Estimated by a model fitted to DFT

ML-predicted r²SCAN+rVV10 gives the PtCoO₂(011̄2)/LaTe(100) interface a work of separation of 2.2 J/m².